Surrogate-model predictions (not calculations)

Q: What does ML-r2SCAN give for ScCu2Ga2 (Immm)?
A: The bulk modulus is 109 GPa.

Q: What does ML-r2SCAN give for ZrB12 on Si(111), with segregated H?
A: The interface energy is 1.24 J/m².